Estimates only: a machine-learned model predicted what each named method would give, and no value below is a calculation or measurement. Some random noise has been added.

At the ML-HSE06 level, the defect binding energy (pair and separate parts all uncharged, positive means bound) for zinc-blende AlAs with substitutional Be on the Al site sitting right next to substitutional Sb on the As site is 0.7 eV.
If ML-HSE06 is used for the nearest-neighbour configuration of a single Se atom replacing As and Cd on the Ga sublattice in GaAs (F-43m), the resulting complex binding energy (sum of the two neutral formation energies minus that of the neutral pair) is 2.0 eV.
Entry for Sb substituting for N paired with substitutional Au on the Al site at nearest-neighbour distance in AlN (remark: all defects neutral): ML-HSE06 defect-pair binding energy = 3.0 eV.
The ML-HSE06 data give the binding energy (separated minus paired, all defects neutral) for substitutional P on the O site and a single Li atom replacing Al in adjacent positions in the Al2O3 (R-3c) lattice as 3.14 eV.
